Estimated by a model fitted to DFT

- Fd-3m LaRu2(100) on P4mm BaTiO3(110): estimated r²SCAN+rVV10 (remark: this method failed a lab check: work of separation) W_sep 1.75 J m⁻²
- Ta(110) on YAlO3(001) (orthorhombic perovskite structure): estimated r²SCAN+rVV10 (remark: this method failed a lab check: a work of adhesion's change between two substrates) W_sep 2.12 J m⁻²
- Cmcm ZrSi2(021) on Im-3m V(100): estimated r²SCAN+rVV10 W_sep 4.08 J m⁻²
- Pnma Sr3SiO(100) on Cc Cu2GeS3(010): estimated r²SCAN+rVV10 W_sep 1.89 J m⁻²
- LuIr2(110)/tetragonal ZrO2(100) interface: estimated r²SCAN+rVV10 (remark: this method failed a lab check: work of separation) W_sep 1.9 J m⁻²
- V(100)/InGaSb2(100) [zincblende (110)] interface: estimated r²SCAN+rVV10 (remark: this method failed a lab check: work of separation) W_sep 2.44 J m⁻²
- Cmcm TaB(001) on Pnma PtSi(100): estimated r²SCAN+rVV10 W_sep 3.94 J m⁻²
- Sb(0001)/AgScSe2(10-10) interface: estimated r²SCAN+rVV10 (remark: this method failed a lab check: work of separation) W_sep 0.42 J m⁻²
- Ni(111) on Mo2C(111) (ζ-Fe2N structure): estimated r²SCAN+rVV10 (remark: this method has passed no lab check, and failed one on pairs that react) W_sep 3.59 J m⁻²
- V2AlC(0001)/CoPt(001) interface: estimated r²SCAN+rVV10 W_sep 5.5 J m⁻²
- IrO2(101)/ZnSnAs2(110) interface: estimated r²SCAN+rVV10 (remark: this method failed a lab check: work of separation) W_sep 1.48 J m⁻²
- Au(111)/CuAl2(110) interface: estimated r²SCAN+rVV10 W_sep 2.54 J m⁻²
- NdMg2(110)/Mo3B2(100) interface: estimated r²SCAN+rVV10 W_sep 3.32 J m⁻²
- MgCu2(111)/CoSi2(111) interface: estimated r²SCAN+rVV10 W_sep 2.97 J m⁻²
- HfC(100)/CaMoO4(101) interface: estimated r²SCAN+rVV10 (remark: this method failed a lab check: work of separation) W_sep 0.91 J m⁻²
- TaO2(100)/MgCN2(01-12) interface: estimated r²SCAN+rVV10 (remark: this method failed a lab check: work of separation) W_sep 1.09 J m⁻²